Estimates, from a fitted model

For each compound: ML-estimated modulus of compression [GPa]; ML-estimated melting point [K]; ML-estimated formation enthalpy [eV/atom]; ML-estimated atomic volume [Å³]; ML-estimated shear modulus [gigapascals]
LaRu4Bi12: 79 1046 -0.14 26.3 31.1
C3 Ru2: 307 1896 0.18 9.65 165
Cr2 Te4 Zn1: 57 1295 -0.47 25.9 25.5
AuCsN2: 20.9 752 0.03 24.7 8.7
N1 W3: 358 2566 -0.15 12.91 139
O4 Pb1 Si1: 91 1297 -1.94 12.81 46.1
MnSi₂ (manganese disilicide): 152 1498 -0.28 12.21 119
C1 Cu1 Mn3: 127 1363 -0.05 11.77 83